The (110) surface of AgRh2S4 [C2/m] was studied in an ML model of the study of adsorption in HSE06 (starting from r²SCAN's structures), where its Ead of S using HSE06 equals -0.2 eV.
Within ML-r2SCAN, the SSe2 (131) surface [C2/m, #12] is found to have a hydrogen adsorption energy calculated with the r²SCAN functional of 0.5 eV.
the PtPdSi (11-20) surface [P-62m, #189] was studied in ML-RPBE, where its RPBE-calculated oxygen adsorption energy ΔE_O* equals 0.4 eV.
the La3N2Br3 (132) surface [Cmcm, #63] was studied in ML-RPBE, where its RPBE-calculated hydrogen adsorption energy ΔE_H* equals 0.1 eV.
Within an ML model of the study of adsorption in HSE06 (starting from r²SCAN's structures), the Ag2GeTe3 (010) surface [Cmc2_1, #36] is found to have a HSE06 adsorption energy of CO of -0.2 eV.
the Ge2ON2 (10-1) surface [C2/m, #12] was studied in an ML model of the study of adsorption in HSE06 (starting from r²SCAN's structures), where its Ead of F using HSE06 equals 1.0 eV.
Within ML-RPBE, the Co3VSe4 (310) surface [P-43m, #215] is found to have a RPBE-calculated oxygen adsorption energy ΔE_O* of 0.8 eV.
Within ML-RPBE, the Zr2Cu (001) surface [I4/mmm, #139] is found to have a RPBE-calculated hydrogen adsorption energy ΔE_H* of -0.6 eV.
the K10O3Br4 (114) surface [I4/mmm, #139] was studied in ML-RPBE, where its energy of adsorption of COOH (GGA-RPBE) equals -1.0 eV.
Within ML-BEEF-vdW, on RPBE's structures, the TiAu4 (410) surface [I4/m, #87] is found to have an E_ads(H) from BEEF-vdW of 0.1 eV.
the ScGa3O8 (001) surface [Immm, #71] was studied in ML-RPBE, where its RPBE-calculated chlorine adsorption energy ΔE_Cl* equals 0.6 eV.
the Zr4Co5Si4Ir3Ru2 (010) surface [C2/m, #12] was studied in ML-RPBE, where its RPBE-calculated hydrogen adsorption energy ΔE_H* equals -0.8 eV.
the Y2CoMn6 (100) surface [Fm-3m, #225] was studied in ML-RPBE, where its energy of adsorption of OH (GGA-RPBE) equals -1.8 eV.
the F2AuHg (100) surface [P2_1/m, #11] was studied in an ML model of the study of adsorption in HSE06 (starting from r²SCAN's structures), where its Ead of H using HSE06 equals -0.2 eV.
Within ML-r2SCAN, the Co3AlSi (100) surface [Pm-3m, #221] is found to have an energy of adsorption of OH (r²SCAN meta-GGA) of -1.0 eV.
the Nb2Ga (110) surface [P4_2/mnm, #136] was studied in ML-RPBE, where its energy of adsorption of OH (GGA-RPBE) equals -1.7 eV.
the ordered Mg0.2Zn0.8Te (11-20) surface [P3m1, #156] was studied in an ML model of the study of adsorption in HSE06 (starting from r²SCAN+rVV10's structures), where its Ead of O using HSE06 equals 1.3 eV.
Within ML-r2SCAN, the LaY2Au2 (01-12) surface [R-3m, #166] is found to have a hydrogen adsorption energy calculated with the r²SCAN functional of -1.0 eV.
Within ML-RPBE, the scheelite-type ScPO4 (001) surface is found to have an energy of adsorption of CO (GGA-RPBE) of -0.3 eV.
The (331) surface of Sr6Zr2O9Te [Fm-3m] was studied in an ML model of the study of adsorption in HSE06+D4 (starting from r²SCAN's structures), where its HSE06+D4 adsorption energy of hydrogen equals -1.2 eV.
Within ML-RPBE, the (001) surface of RhIrTe [P4/nmm] is found to have a RPBE-calculated sulfur adsorption energy ΔE_S* of 0.5 eV.
Within ML-r2SCAN, the Ni3Rh13 (001) surface [Amm2, #38] is found to have a hydrogen adsorption energy calculated with the r²SCAN functional of -0.7 eV.
Within ML-RPBE, the (210) surface of Au2In3Sn [Pn-3m] is found to have a RPBE-calculated hydrogen adsorption energy ΔE_H* of 0.3 eV.
The (017) surface of ScPd2 [Immm] was studied in an ML model of the study of adsorption in HSE06 (starting from r²SCAN's structures), where its Ead of O using HSE06 equals -1.1 eV.
Within ML-RPBE, the Sr7Bi3O2 (110) surface [I4/mmm, #139] is found to have an energy of adsorption of OH (GGA-RPBE) of -2.2 eV.
Within ML-RPBE, the Ti2SiC MAX phase (0001) surface is found to have an energy of adsorption of OH (GGA-RPBE) of -2.6 eV.
Within ML-RPBE, the Cd2Zn5O7 (10-1) surface [P2_1, #4] is found to have a RPBE-calculated hydrogen adsorption energy ΔE_H* of -0.3 eV.
Within an ML model of the study of adsorption in HSE06+D4 (starting from r²SCAN's structures), the Sr5Ge2Bi (301) surface [I4/mcm, #140] is found to have a HSE06-D4 adsorption energy of CO of -1.3 eV.
Within ML-RPBE, the (010) surface of ZrFe2C3 [Immm] is found to have a RPBE-calculated nitrogen adsorption energy ΔE_N* of -0.2 eV.
the Ir6Pd2B8Br3 (1-10) surface [P-1, #2] was studied in ML-r2SCAN, where its hydrogen adsorption energy calculated with the r²SCAN functional equals -0.4 eV.
The (10-10) surface of RhAuSn2 [P-3m1] was studied in ML-RPBE, where its RPBE-calculated nitrogen adsorption energy ΔE_N* equals 1.9 eV.
Within an ML model of the study of adsorption in HSE06 (starting from r²SCAN's structures), the (010) surface of Ga8C [P21/c] is found to have an Ead of O using HSE06 of 0.0 eV.